{"formula": "triclinic Bi2GeS5", "sg": "P-1", "case": "neutral point defect V_{S}, S-rich", "xc": "ML-r2SCAN+rVV10", "defect formation energy [eV]": 1.09}
{"formula": "monoclinic HfAu6In", "sg": "C2/m", "case": "neutral point defect V_{Au}, Au-rich", "xc": "ML-DFT-r2SCAN", "defect formation energy [eV]": 0.46}
{"formula": "hexagonal V2Mo3Pd15Pt10", "sg": "P6_322", "case": "neutral point defect v_{Mo}, Mo-rich", "xc": "ML-DFT-r2SCAN", "defect formation energy [eV]": 1.37}
{"formula": "hexagonal LaNi3Ga2", "sg": "P6/mmm", "case": "neutral point defect V_{Ga}, Ga-rich", "xc": "ML-DFT-r2SCAN", "defect formation energy [eV]": 1.88}
{"formula": "tetragonal LiCu2TaS4", "sg": "P-42m", "case": "neutral point defect V_{S}, S-rich", "xc": "ML-DFT-r2SCAN", "defect formation energy [eV]": 4.10}
{"formula": "monoclinic AuAsO4", "sg": "C2/c", "case": "neutral point defect V_{O}, O-rich", "xc": "ML-DFT-r2SCAN", "defect formation energy [eV]": 1.93}
{"formula": "hexagonal MgB2Ga", "sg": "P6_3/mmc", "case": "neutral point defect V_{Ga}, Ga-rich", "xc": "ML-DFT-r2SCAN", "defect formation energy [eV]": 0.80}
{"formula": "La2Pd2Ga", "sg": "C2/c", "case": "neutral Pd vacancy, Pd-rich", "xc": "ML-DFT-r2SCAN", "defect formation energy [eV]": 1.92}